Estimated by a model fitted to DFT

At the ML-estimated r2SCAN+rVV10 level, TiAl3(112) on top of hexagonal NbN(10-10) shows a work of separation (WoS) of 2.64 J/m2.
At the ML-estimated r2SCAN+rVV10 level, Cd(0001) on a Sr-ended SrHfO3(101) (orthorhombic perovskite structure) substrate (remark: this method failed a lab check: a work of adhesion's change between two substrates) shows an interfacial cleavage energy of 0.68 J/m2.
According to ML-estimated r2SCAN+rVV10, Ti2O3(0001) on top of YNi2(111) has a work of separation (WoS) of 3.28 J/m2.
At the ML-estimated r2SCAN+rVV10 level, ThSe(100) on top of KAuO2(011) (remark: this method failed a lab check: work of separation) shows a work of separation (WoS) of 2.9 J/m2.
At the ML-estimated r2SCAN+rVV10 level, R-3m Bi(0001) on P-3m1 Sm2O2Se(01-11) (remark: this method failed a lab check: work of separation) shows a work of separation (WoS) of 0.24 J/m2.
At the ML-estimated r2SCAN+rVV10 level, TaIr3(100) on top of FeB(210) shows a work of separation (WoS) of 5.53 J/m2.
At the ML-estimated r2SCAN+rVV10 level, Cu(110) on top of FeAl6(100) shows a work of separation (WoS) of 3.41 J/m2.
According to ML-estimated r2SCAN+rVV10, Cmcm ZrTe5(010) on P-3m1 CaMg2Sb2(0001) (remark: this method failed a lab check: work of separation) has a work of separation (WoS) of 0.35 J/m2.
According to ML-estimated r2SCAN+rVV10, YGa2(10-11) on top of TaAs2(20-1) has a work of separation (WoS) of 2.11 J/m2.
According to ML-estimated r2SCAN+rVV10, Cu3VS4(110) on top of AlN(11-20) has a work of separation (WoS) of 1.06 J/m2.
At the ML-estimated r2SCAN+rVV10 level, P-3m1 SiTe2(0001) on Ama2 Sr2SnS4(100) (remark: this method failed a lab check: work of separation) shows a work of separation (WoS) of 0.27 J/m2.
At the ML-estimated r2SCAN+rVV10 level, Fm-3m GeTe(100) on Fm-3m MgS(100) shows a work of separation (WoS) of 0.29 J/m2.
According to ML-estimated r2SCAN+rVV10, Bi(0001) on top of ZnSe(111)A (remark: this method failed a lab check: work of separation) has a work of separation (WoS) of 0.41 J/m2.
At the ML-estimated r2SCAN+rVV10 level, C2/c Ta6S(001) on Im-3m Fe(111) shows a work of separation (WoS) of 4.84 J/m2.
At the ML-estimated r2SCAN+rVV10 level, Fm-3m NdTe(100) on Pnma LaBO3(101) (remark: this method failed a lab check: work of separation) shows a work of separation (WoS) of 0.73 J/m2.
At the ML-estimated r2SCAN+rVV10 level, PdCoO2(0001) on top of TiSi2(010) [Fddd] shows a work of separation (WoS) of 5.21 J/m2.
At the ML-estimated r2SCAN+rVV10 level, P63/mmc Os(0001) on P63/mmc Mg(0001) shows a work of separation (WoS) of 3.13 J/m2.
At the ML-estimated r2SCAN+rVV10 level, MgAu(110) on top of PtSb(10-10) shows a work of separation (WoS) of 1.33 J/m2.
At the ML-estimated r2SCAN+rVV10 level, NiAs(10-10) on top of MgO(100) (remark: this method failed a lab check: work of separation) shows a work of separation (WoS) of 0.47 J/m2.
According to ML-estimated r2SCAN+rVV10, P63/mmc Ru(0001) on C2/m In2Si2O7(010) (remark: this method failed a lab check: work of separation) has a work of separation (WoS) of 1.87 J/m2.
According to ML-estimated r2SCAN+rVV10, MoSi2(101) on top of WC(10-10) has a work of separation (WoS) of 3.8 J/m2.
At the ML-estimated r2SCAN+rVV10 level, monoclinic MoTe2(001) on top of ZrGe(001) shows a work of separation (WoS) of 0.84 J/m2.
At the ML-estimated r2SCAN+rVV10 level, Fm-3m ScS(100) on Pm-3m Rb3AuO(110) (remark: this method failed a lab check: work of separation) shows a work of separation (WoS) of 0.81 J/m2.
At the ML-estimated r2SCAN+rVV10 level, V(110) on top of ScAlN2(110) [wurtzite (10-10)] (remark: this method failed a lab check: work of separation) shows a work of separation (WoS) of 2.78 J/m2.